Estimates for ideal, clean interfaces

| Compound | Functional | Remark | Result |
|---|---|---|---|
| cubic PbS (110) with a tetragonal RbN$_{3}$ (001) overlayer | ML-r²SCAN+rVV10 | - | work of separation per unit area 0.4 J/m^2 |
| cubic AlAs (111)A with a face-centered cubic Al (110) overlayer | ML-r²SCAN+rVV10 | this method failed a lab check: work of separation | work of separation per unit area 1.26 J/m^2 |
| Sr (001) bonded to Ta-ended ε-TaN-type TaN (0001) | ML-r²SCAN+rVV10 | this method has passed no lab check, and failed one on pairs that react | interface separation energy 2.64 J/m^2 |
| full-Heusler Co$_{2}$FeAl (110) with a cubic PtAl (110) overlayer | ML-r²SCAN+rVV10 | - | work of separation per unit area 3.48 J/m^2 |
| R-3m RbLuSe2(10-14) on Fm-3m NaI(110) | ML-r²SCAN+rVV10 | - | work of separation per unit area 0.3 J/m^2 |
| monoclinic Sb$_{2}$AsS$_{2}$ (20$\bar{1}$) with a PbFCl-type NdSF (001) overlayer | ML-r²SCAN+rVV10 | - | work of separation per unit area 0.41 J/m^2 |
| Ba2ZnSb2 (110) [Ibam] with a K2PtCl4 (100) [P4/mmm] overlayer | ML-r²SCAN+rVV10 | - | work of separation per unit area 0.52 J/m^2 |
| chalcopyrite AgAlTe$_{2}$ (110) with a tetragonal Cs$_{2}$HgO$_{2}$ (001) overlayer | ML-r²SCAN+rVV10 | - | work of separation per unit area 0.33 J/m^2 |
| orthorhombic ZnSiN$_{2}$ (120) with a hexagonal Pt$_{2}$B (0001) overlayer | ML-r²SCAN+rVV10 | this method failed a lab check: work of separation | work of separation per unit area 2.81 J/m^2 |
| PbFCl-type NdSF (001) with a cubic Ir$_{3}$Ge$_{7}$ (100) overlayer | ML-r²SCAN+rVV10 | this method failed a lab check: work of separation | work of separation per unit area 0.97 J/m^2 |
| tetragonal FePt (101) with a tetragonal YSi$_{2}$ (103) overlayer | ML-r²SCAN+rVV10 | - | work of separation per unit area 2.99 J/m^2 |
| hexagonal NbN (10$\bar{1}$2) with a tetragonal Hf$_{2}$Si (211) overlayer | ML-r²SCAN+rVV10 | - | work of separation per unit area 4.15 J/m^2 |
| rhombohedral Ni$_{3}$S$_{2}$ (10$\bar{1}$1) with a full-Heusler Co$_{2}$MnSn (100) overlayer | ML-r²SCAN+rVV10 | - | work of separation per unit area 3.11 J/m^2 |
| P-3m1 Ti2O(01-11) on I-42d CuBS2(110) | ML-r²SCAN+rVV10 | this method failed a lab check: work of separation | work of separation per unit area 2.1 J/m^2 |
| body-centered cubic Na (111) with an ε-Ni$_{3}$N (0001) overlayer | ML-r²SCAN+rVV10 | - | work of separation per unit area 1.96 J/m^2 |
| R-3m B13C2(01-12) on P63/mcm Hf5Si3(10-10) | ML-r²SCAN+rVV10 | - | work of separation per unit area 4.81 J/m^2 |
| cubic ZnGa$_{2}$O$_{4}$ (111) with a tetragonal Pd$_{4}$Se (100) overlayer | ML-r²SCAN+rVV10 | this method failed a lab check: work of separation | work of separation per unit area 2.56 J/m^2 |
| monoclinic Ta$_{2}$O$_{5}$ (110) with a tetragonal CoPt (100) overlayer | ML-r²SCAN+rVV10 | this method failed a lab check: work of separation | work of separation per unit area 1.34 J/m^2 |
| TiAl (101) bonded to ZnF$_{2}$ (110) | ML-r²SCAN+rVV10 | this method failed a lab check: a work of adhesion's change between two substrates | interface separation energy 1.17 J/m^2 |
| Fm-3m HfN(100) on Pnma BiF3(010) | ML-r²SCAN+rVV10 | this method failed a lab check: work of separation | work of separation per unit area 2.46 J/m^2 |
| Pnma Ru4Si3(001) on I4/mmm TaNi2(110) | ML-r²SCAN+rVV10 | - | work of separation per unit area 4.77 J/m^2 |
| cubic RbBr (100) with a cubic ZnS (110) overlayer | ML-r²SCAN+rVV10 | - | work of separation per unit area 0.25 J/m^2 |
| orthorhombic GeSe (001) with a monoclinic ZrSe$_{3}$ (001) overlayer | ML-r²SCAN+rVV10 | - | work of separation per unit area 0.27 J/m^2 |
| tetragonal CuBSe$_{2}$ (101) with a hexagonal Tm (10$\bar{1}$0) overlayer | ML-r²SCAN+rVV10 | this method failed a lab check: work of separation | work of separation per unit area 2.78 J/m^2 |
| chalcopyrite CaGeN$_{2}$ (110) with a SiO$_{2}$ (100) [P4$_{1}$2$_{1}$2] overlayer | ML-r²SCAN+rVV10 | - | work of separation per unit area 2.32 J/m^2 |
| P6/mmm ThIr5(11-21) on Pnma Pt2Ge3(201) | ML-r²SCAN+rVV10 | - | work of separation per unit area 3.59 J/m^2 |
| Im-3m W(100) on P42/mnm IrO2(100) | ML-r²SCAN+rVV10 | - | work of separation per unit area 5.4 J/m^2 |
| monoclinic Co$_{2}$Al$_{9}$ (101) with a rhombohedral Ti$_{5}$Al$_{2}$C$_{3}$ (0001) overlayer | ML-r²SCAN+rVV10 | - | work of separation per unit area 3.99 J/m^2 |
| tetragonal Pb$_{2}$ZrTiO$_{6}$ (100) [perovskite (110)] with a chalcopyrite CuAlTe$_{2}$ (110) overlayer | ML-r²SCAN+rVV10 | - | work of separation per unit area 0.89 J/m^2 |
| monoclinic MnPS$_{3}$ (001) with a hexagonal K$_{3}$Bi (0001) overlayer | ML-r²SCAN+rVV10 | - | work of separation per unit area 0.49 J/m^2 |
| Rh(001) on Si-ended Ti3SiC2(0001) (312 MAX structure) | ML-r²SCAN+rVV10 | this method has passed no lab check, and failed one on pairs that react | interface separation energy 6.09 J/m^2 |
| trigonal CaMg$_{2}$Sb$_{2}$ (10$\bar{1}$1) with an orthorhombic Cu$_{2}$GeTe$_{3}$ (010) overlayer | ML-r²SCAN+rVV10 | this method failed a lab check: work of separation | work of separation per unit area 0.44 J/m^2 |